Estimates, from a fitted model

For each compound: ML-estimated low-frequency dielectric constant; ML-estimated thermal conductivity k [W/(m K)]
La₁.₄Tb₀.₆ZnIrO₆ | 18.0 2.4
ZnAs₂F₁₂ (P1̄, triclinic) | 4.68 1.8
Ca2FeSe2O7 | 10.4 2.3
PbV₂O₄ | 25.6 3.1
KLiMoO₄ | 5.9 2.0
La2MnO4 | 24.4 2.6
ErBrO | 12.0 3.7
RbTi₂BiO₆ (R3c, rhombohedral) | 115 1.6